ML-DFT-r2SCAN predicts that glassy 35.1Al$_2$O$_3$-50SrO-14.9SiO$_2$ (mol%) (remark: a learned potential made the glass) has a predicted gap with tail states of 3.9 eV.